# ML estimates for materials that may not exist (not first-principles results)

Within ML-r2SCAN+rVV10, amorphous Al81Si10Co9 oxynitride with 21% N (remark: a learned potential made the glass) is found to have an energy of formation ΔEf of -2.67 eV per atom.